According to ML-r²SCAN, the tetragonal AlGa2MgSr (001) surface (I-4m2) has a surface energy per unit area of 1.02 J/m^2.
According to ML-GGA-PBEsol, the triclinic As4Be7S16Sn7Te4 (114) surface (P-1) has a surface energy per unit area of 0.31 J/m^2.
At the ML-r²SCAN level, the orthorhombic AlPSeZn (100) surface (Pmn21) shows a surface energy per unit area of 0.66 J/m^2.
At the ML-r2SCAN+rVV10 level, the triclinic FeS24Sc24Se23 (111) surface (P1) shows a surface energy per unit area of 0.54 J/m^2.